Estimates from a network trained on simulations for possibly hypothetical materials (not simulated directly):

Formula & Space group & Functional & Long-wavelength Δn \\
\hline
tetragonal Zn$_{3}$O$_{2}$S & P4$_{2}$/mnm, tetragonal & ML-r²SCAN shifted to the HSE06 gap & 0.0191 \\
orthorhombic PbMnU$_{2}$O$_{8}$ & Cmmm, orthorhombic & ML-r²SCAN shifted to the HSE06 gap & 0.270 \\
orthorhombic CaTa$_{4}$Nb$_{4}$S$_{14}$ & Pbam, orthorhombic & ML-r²SCAN shifted to the HSE06 gap & 0.50 \\
Cu2ZnGeSeS3 & Cm & ML-r²SCAN shifted to the HSE06 gap & 0.123 \\
triclinic Ra$_{2}$AlPuO$_{6}$ & P$\bar{1}$, triclinic & ML-r²SCAN shifted to the HSE06 gap & 0.050 \\
hexagonal Cu$_{5}$CrO$_{8}$ & P$\bar{6}$2m, hexagonal & ML-r²SCAN+U shifted to the HSE06 gap & 0.231 \\
YMg7Ge4N11 & P-1 & ML-r²SCAN shifted to the HSE06 gap & 0.039 \\
orthorhombic Sr$_{2}$HfS$_{4}$ & Pbam, orthorhombic & ML-r²SCAN+rVV10 shifted to the HSE06 gap & 0.094 \\
tetragonal CuIn$_{5}$Te$_{8}$ & P$\bar{4}$2m, tetragonal & ML-r²SCAN+rVV10 shifted to the HSE06 gap & 0.087 \\
monoclinic SrZrGe$_{2}$O$_{7}$ & Pm, monoclinic & ML-r²SCAN+rVV10 shifted to the HSE06 gap & 0.044 \\
monoclinic CaMnPHO$_{5}$ & Pm, monoclinic & ML-r²SCAN+U shifted to the HSE06 gap & 0.0175 \\
PbBe3Al2O7 & P63mc & ML-r²SCAN shifted to the HSE06 gap & 0.0116 \\
triclinic Ge$_{18}$H$_{14}$Cl$_{4}$CuN$_{4}$O$_{10}$ & P$\bar{1}$, triclinic & ML-r²SCAN+rVV10 shifted to the HSE06 gap & 0.095 \\
triclinic Na$_{2}$Zn$_{3}$CdO$_{8}$ & P1, triclinic & ML-r²SCAN+U shifted to the HSE06 gap & 0.176 \\
triclinic InAlF$_{4}$ & P1, triclinic & ML-r²SCAN shifted to the HSE06 gap & 0.169 \\
hexagonal Ac$_{3}$HgAlS$_{7}$ & P6$_{3}$, hexagonal & ML-r²SCAN shifted to the HSE06 gap & 0.030 \\